# Approximate values from a learned model for real and hypothetical materials

Li$_{2}$Gd$_{4}$TiGeO$_{12}$ [Pnn2, no. 34] by ML-DFT-HSE06 → predicted energy gap 4.46 eV
amorphous Sn63Ga23Zn14 oxide by ML-DFT-r2SCAN (remark: a learned potential made the glass) → low-frequency dielectric constant 14.1
C [P6$_{3}$/mmc, no. 194], dilute solid solution of cobalt by ML-r²SCAN+rVV10 → solution energy referenced to the solute's elemental chemical potential 5.32 eV
MgV$_{2}$S$_{6}$ [P$\bar{1}$, no. 2], neutral Mg vacancy, Mg-rich by ML-r²SCAN+U → formation energy E$_{f}$ 4.62 eV
GdCr$_{3}$Al$_{9}$ [C2/m, no. 12] by ML-DFT-r2SCAN → bulk modulus K 94 GPa
indium arsenide/AlAs$_{0.4375}$P$_{0.3125}$Sb$_{0.25}$ heterojunction, (001) orientation, at the in-plane lattice constant of InP by ML-HSE06 + spin-orbit coupling (remark: this method failed a lab check) → valence band offset (first layer relative to the second layer) 0.32 eV
Li$_{4}$BaB$_{2}$N$_{4}$ [P$\bar{1}$, no. 2] by ML-DFT-r2SCAN → electron effective mass 0.98 m0
CoGa3 [P42/mnm] by ML-DFT-r2SCAN → intrinsic resistivity at 300 K 71 μΩ·cm
gallium (010)–nickel disilicide (110) interface by ML-r²SCAN+rVV10 (remark: this method failed a lab check) → W$_{sep}$ 2.01 J/m2
beryllium (0001)–zirconium silicate (100) interface by ML-r²SCAN+rVV10 with HSE06 band edges → Schottky barrier to the conduction band 1.94 eV
CsRh(SeO$_{4}$)$_{2}$ [P$\bar{3}$, no. 147], temperature: 300 by ML-DFT-r2SCAN → isotope-pure κ$_{ph}$ at T = 300 K, averaged over directions (BTE, r2SCAN) 1.72 W/m·K
PoZnO3 [R3c], (01-15) surface by ML-DFT-r2SCAN → E$_{surf}$ 0.78 J/m2
Sn2AlGa [Fm-3m], (211) surface by ML-DFT-r2SCAN → E$_{ads}$ of NH$_{2}$ (r2SCAN) -0.48 eV
iron (110)–disilicon dinitride oxide (010) interface by ML-r²SCAN+rVV10 (remark: this method failed a lab check) → W$_{sep}$ 2.71 J/m2
La2Ge2B9 [I4/mmm] by ML-DFT-r2SCAN → predicted energy gap 0.00 eV
Tl6Cu2HgF24 [C2/m] by ML-DFT-r2SCAN → formation energy from the elements -1.91 eV atom⁻¹
SrSiO$_{3}$ [P$\bar{1}$, no. 2], Br interstitial, in the growth that favours it most by ML-r²SCAN with HSE06 band edges (remark: further charges may be stable) → formation energy for E$_{F}$ in the middle of the band gap 2.36 eV
diplatinum silicide (112)/aluminum phosphide (110) stack by ML-r²SCAN+rVV10 with HSE06 band edges (remark: this method failed a lab check) → Schottky barrier to the conduction band 0.74 eV
a-SiO$_{2}$/(Gd,Hg)O$_{x}$/a-HfO$_{2}$ (Gd:Hg = 50:50 in the interlayer) by ML-DFT-r2SCAN (remark: a learned potential made the glass; this method failed a lab check; the HfO2 is largely crystalline) → ΔV$_{th}$ -0.690 V
ditungsten boride/N-terminated diamond (110) interface by ML-DFT-r2SCAN → interfacial energy γ 5.07 J/m2
EuZn5 [Immm] by ML-r²SCAN+rVV10 → G-modulus 38.6 GPa
Y₂RaO₄ [Pnma] by ML-DFT-r2SCAN → average linear thermal expansion coefficient at 300 K 9.6 ×10⁻⁶ K⁻¹
Pd in Mo at 450 K by ML-DFT-r2SCAN → grain boundary segregation free energy -1.20 eV
amorphous As48Al26Sc26 oxide by ML-DFT-r2SCAN (remark: a learned potential made the glass) → formation energy -2.66 eV atom⁻¹
HgCd$_{3}$Se$_{4}$ [Pmn2$_{1}$, no. 31], Cd vacancy, in the growth that favours it most by ML-r²SCAN+rVV10 with HSE06 band edges (remark: further charges may be stable) → formation energy for E$_{F}$ in the middle of the band gap 1.65 eV
YOsGe$_{3}$ [I4mm, no. 107] by ML-r²SCAN+rVV10 → formation energy from the elements -0.44 eV atom⁻¹
Rb$_{3}$Mg$_{6}$Co$_{5}$Ir$_{3}$Br$_{34}$ [Pc, no. 7] by ML-r²SCAN+U+rVV10 → predicted energy gap 0.50 eV
(ZnO)$_{0.57}$(Ta$_{2}$O$_{5}$)$_{0.163}$(TiO$_{2}$)$_{0.267}$ glass by ML-DFT-r2SCAN (remark: a learned potential made the glass) → low-frequency dielectric constant 19.3
HfAl$_{31}$Sb$_{32}$ [P$\bar{4}$3m, no. 215] by ML-r²SCAN+rVV10 → predicted energy gap 0.00 eV
In$_{0.1875}$Ga$_{0.8125}$Sb/In$_{0.25}$Ga$_{0.75}$As$_{0.625}$Sb$_{0.375}$ heterojunction, (001) orientation, at the in-plane lattice constant of In$_{0.375}$Al$_{0.625}$As by ML-HSE06 + spin-orbit coupling (remark: this method failed a lab check) → conduction band offset (second layer relative to the first layer) -0.40 eV
C$_{10}$H$_{12}$MoO$_{2}$Br$_{4}$ [P$\bar{1}$, no. 2] by ML-r²SCAN+rVV10 → predicted energy gap 1.09 eV
(GeO$_{2}$)$_{0.64}$(WO$_{3}$)$_{0.19}$(SiO$_{2}$)$_{0.09}$(ZrO$_{2}$)$_{0.08}$ glass by ML-r²SCAN+rVV10 (remark: a learned potential made the glass) → formation energy -2.04 eV atom⁻¹